Estimates, from a fitted model

# ML-estimated direct gap [electronvolts]; ML-estimated heat of formation [eV/atom]; ML-estimated Debye temperature Θ_D [K]; ML-estimated highest phonon frequency [cm⁻¹]
Cd<sub>0.94</sub>Ca<sub>0.06</sub>O is 2.23 -1.43 337 429
Ga6 S1 is 1.25 -0.24 278 313
FeSi4As4 (P1) is 1.04 -0.21 443 459
C3 K1 La7 O11 Pt3 is 2.08 -2.63 300 1175
LiH<sub>2</sub>C<sub>2</sub>S<sub>2</sub>N<sub>2</sub>Cl is 4.34 -0.29 242 3182
Ge2 O1 S1 is 2.15 -0.81 266 606
SnS0.99Br0.01 is 1.33 -0.53 220 276
NdSI (neodymium sulfide iodide) is 3.24 -2.11 181 275